# Values estimated by a neural network (not first-principles results)

Formula	Space group	Theory	Predicted band gap [eV]
Ta4Hf4Pd	I4/mmm, tetragonal	ML-r2SCAN meta-GGA	0.00